Machine-learning estimates, not calculations

* rhombohedral LaAlO3 in R-3c, Hf on Al's site next to interstitial Ni: ML-predicted HSE (remark: shallow levels aren't counted) (2+/+) CTL below the CBM 2.09 eV
* fluorite-type CaF2, gold interstitial migration, 1- charge state: ML-predicted r²SCAN migration barrier 1.01 eV
* monoclinic ZrO2 in P21/c, Sc on Zr's site next to interstitial O: ML-estimated HSE Eb (energy released on pairing) for Sc_Zr^- + O_i^0 → (Sc_Zr–O_i)^- 0.18 eV
* zincblende ZnSe, carbon interstitial migration, 2- charge state: ML-predicted HSE migration barrier 1.2 eV
* HfO2 in Pca21, Mg on Hf's site next to interstitial Mn: ML-HSE Eb (energy released on pairing) for Mg_Hf^2- + Mn_i^2- → (Mg_Hf–Mn_i)^4- -0.28 eV
* tetragonal SrTiO3 in I4/mcm, Be on Sr's site next to Cd on Ti's site: estimated HSE (remark: shallow levels aren't counted) (0/2−) CTL above the VBM 0.92 eV
* zincblende AlAs in F-43m, complex of interstitial lithium and bromine on the arsenic site: ML-estimated HSE Eb (energy released on pairing) for Br_As^0 + Li_i^+ → (Br_As–Li_i)^+ 0.24 eV
* zincblende ZnTe, palladium interstitial migration, 2+ charge state: ML-r²SCAN migration barrier 0.64 eV
* α-quartz SiO2, complex of interstitial oxygen and interstitial copper: ML-HSE Eb (energy released on pairing) for Fermi level at the valence band maximum -0.6 eV
* wurtzite ZnO in P63mc, Ga on Zn's site next to Si on O's site: ML-HSE Eb (energy released on pairing) for Ga_Zn^+ + Si_O^4+ → (Ga_Zn–Si_O)^5+ -1.53 eV
* zincblende GaAs, complex of interstitial fluorine and indium on the gallium site: surrogate HSE (remark: shallow levels aren't counted) (+/−) CTL below the CBM 1.18 eV
* wurtzite GaN, complex of interstitial beryllium and tellurium on the nitrogen site: ML-HSE Eb (energy released on pairing) for neutral defects -0.11 eV